Rough figures, taken from calculations and perturbed at random

According to approximate HSE06, an indium substitutional on gallium adjacent to a manganese substitutional on gallium in wurtzite GaN has a pairing energy (In_{Ga}^{0} + Mn_{Ga}^{2+} ⇌ (In_{Ga}-Mn_{Ga})^{2+}, energy released on pairing) of -0.27 eV.

According to approximate HSE06, a scandium substitutional on hafnium adjacent to an oxygen-site vacancy in polar orthorhombic HfO2 in Pca21 has a pairing energy (neutral pair from neutral constituents, energy released on pairing) of 3.48 eV.

According to approximate HSE06, an oxygen substitutional on carbon adjacent to a carbon-site vacancy in zincblende SiC has a pairing energy (p-type limit, E_F = E_v, energy released on pairing) of -1.65 eV.

According to approximate HSE06, Cl on O's site next to Zn on Al's site in alpha-Al2O3 in R-3c has a pairing energy (Cl_{O}^{+} + Zn_{Al}^{-} ⇌ (Cl_{O}-Zn_{Al})^{0}, energy released on pairing) of 1.16 eV.

At the approximate HSE06 level, a gallium substitutional on hafnium adjacent to a lanthanum substitutional on hafnium in ordered Hf0.5Zr0.5O2 in Pc (ordered arrangement of the alloy atoms) (remark: the host may rearrange around Ga_Hf–La_Hf(+1); a lower state of Ga_Hf–La_Hf(+1) may be missing; the host may rearrange around La_Hf(+1)) shows a pairing energy (Ga_{Hf}^{0} + La_{Hf}^{+} ⇌ (Ga_{Hf}-La_{Hf})^{+}, energy released on pairing) of 2.23 eV.

At the approximate HSE06 level, Ge on Si's site next to interstitial N in diamond cubic Si in Fd-3m shows a pairing energy (Ge_{Si}^{0} + N_{i}^{-} ⇌ (Ge_{Si}-N_{i})^{-}, energy released on pairing) of -0.01 eV.

At the approximate HSE06 level, an aluminum-site vacancy adjacent to a nitrogen-site vacancy in wurtzite AlN (remark: v_Al can rearrange into a lower defect) shows a pairing energy (V_{Al}^{0} + V_{N}^{+} ⇌ (V_{Al}-V_{N})^{+}, energy released on pairing) of 2.51 eV.